compound, space group, theory, predicted VBM–CBM gap [eV]
rubidium potassium titanium bromide RbK₂TiBr₆, P1, ML-r2SCAN+U, 1.8